Machine-learning estimates for materials that may not exist

Q: What does ML-r2SCAN give for tetragonal NiAl2Zn (P4/mmm)?
A: The formation enthalpy is -0.30 eV atom⁻¹.

Task: estimate the ML-r2SCAN result for cubic LaAgZn2 (Fm-3m).
Answer: formation enthalpy -0.22 eV atom⁻¹

Task: estimate the ML-r2SCAN result for orthorhombic Sr2ZnS3 (Pnma).
Answer: formation enthalpy -1.92 eV atom⁻¹

Q: What does ML-PBEsol give for orthorhombic CaY3Zn12Pt8 (I222)?
A: The formation enthalpy is -0.68 eV atom⁻¹.